Surrogate-model predictions for possibly hypothetical materials (not calculations)

Zn₀.₁₂₅Cd₀.₆₈₇₅Mg₀.₁₈₇₅S/Al₀.₃₁₂₅Ga₀.₆₈₇₅As₀.₈₇₅P₀.₁₂₅ heterostructure (substrate: InP(001)) | ML-HSE06 + SOC (remark: this method failed a lab check) | CBM of Al₀.₃₁₂₅Ga₀.₆₈₇₅As₀.₈₇₅P₀.₁₂₅ relative to Zn₀.₁₂₅Cd₀.₆₈₇₅Mg₀.₁₈₇₅S: 0.33 eV
amorphous Si58H42 at 2.068 g/cm³ | ML-r2SCAN meta-GGA (remark: a learned potential made the glass) | DC dielectric constant: 11.4
YThAu₂InSn (P4̄m2, no. 115) | ML-HSE06 hybrid DFT | electronic dielectric constant: 18.5
Rb₂WSiN₄ (110) (F4̄3m, no. 216) | ML-r2SCAN meta-GGA | ionisation energy: 3.51 eV
MoO₃ (010) (P2₁/c, no. 14) | ML-r2SCAN+U+rVV10 | E_surf: 0.52 J/m2
Cs₂SbF₆ (Fm3̄m, no. 225) | ML-r2SCAN meta-GGA | hole mass: 17.6 mₑ
3C-SiC(110) covered by WSi₂ | ML-r2SCAN with HSE06 band edges (remark: this method failed a lab check) | Schottky barrier height for electrons: 0.62 eV
amorphous As₈Sb₁₂Si₈₀ | ML-r2SCAN+D3 (remark: a learned potential made the glass) | predicted band gap excluding tail states: 1.57 eV
amorphous Si₀.₆Sc₀.₄O₁.₅₆₇N₀.₁₅₅ | ML-r2SCAN meta-GGA (remark: a learned potential made the glass) | ΔE_form: -3.01 eV atom⁻¹
Ti₂SiNi₃As₂P₄O₂₄ (P1̄, no. 2) | ML-r2SCAN+U+rVV10 | hole mass: 11.4 mₑ
Pr4N2O3 (Pnma), (001) surface, from the bulk band edges | ML-r2SCAN+rVV10 (remark: 4f levels left out) | ionisation energy: 3.70 eV
EuGa₁₈B₅OAs₂₃ (P1, no. 1) | ML-HSE06 hybrid DFT | predicted E_gap: 0.57 eV
R-3m CaCN2(11-20) on P-3m1 Nd2O2Se(01-11) | ML-r2SCAN+rVV10 with HSE06 band edges (remark: 4f levels left out) | VBM of CaCN₂ relative to Nd₂O₂Se: -0.75 eV
ScRh3 on CdS(0001) | ML-r2SCAN with HSE06 band edges (remark: this method failed a lab check) | Schottky barrier height for electrons: -0.23 eV
amorphous Ga₁₈As₆Si₁₁S₆₅ | ML-r2SCAN+D3 (remark: a learned potential made the glass) | ΔE_form: -0.51 eV atom⁻¹
NaNbO₃ (Amm2, no. 38) | ML-r2SCAN meta-GGA | electronic dielectric constant: 4.82